Surrogate-model predictions

At the ML-estimated r2SCAN+rVV10 level, Fm-3m VH2(111) on P63/mmc BN(0001) (remark: this method failed a lab check: work of separation) shows a work of separation of 0.36 J/m².
At the ML-estimated r2SCAN+rVV10 level, a film of AgMg (110) on LaAlO<sub>3</sub> (10−10) (remark: this method failed a lab check: a work of adhesion's change between two substrates) shows a work of separation of 0.94 J/m².
At the ML-estimated r2SCAN+rVV10 level, Mo<sub>2</sub>B (001) grown on SrTl (100) shows a work of separation of 2.85 J/m².
At the ML-estimated r2SCAN+rVV10 level, Bi<sub>2</sub>O<sub>2</sub>Te (103) grown on PbTe (111) shows a work of separation of 0.37 J/m².
According to ML-estimated r2SCAN+rVV10, ThO<sub>2</sub> (111) grown on TlBiS<sub>2</sub> (0001) has a work of separation of 0.33 J/m².
According to ML-estimated r2SCAN+rVV10, Nb<sub>2</sub>B<sub>3</sub> (010) grown on W<sub>5</sub>Si<sub>3</sub> (100) has a work of separation of 2.92 J/m².
At the ML-estimated r2SCAN+rVV10 level, Fe<sub>3</sub>Al<sub>2</sub>Si<sub>4</sub> (010) grown on Lu<sub>2</sub>Sn<sub>2</sub>O<sub>7</sub> (110) (remark: this method failed a lab check: work of separation) shows a work of separation of 2.53 J/m².
According to ML-estimated r2SCAN+rVV10, NiSi<sub>2</sub> (111) grown on Pt (110) has a work of separation of 4.44 J/m².
According to ML-estimated r2SCAN+rVV10, I4/mmm WSi2(110) on Cmcm Nb2B3(111) has a work of separation of 3.67 J/m².
According to ML-estimated r2SCAN+rVV10, TaC (100) grown on Ta<sub>2</sub>Se (001) has a work of separation of 0.8 J/m².
According to ML-estimated r2SCAN+rVV10, P63/mcm Zr5Si3(10-11) on P-3m1 TiTe2(0001) has a work of separation of 1.68 J/m².
According to ML-estimated r2SCAN+rVV10, TiB (001) grown on NbAs (001) has a work of separation of 4.17 J/m².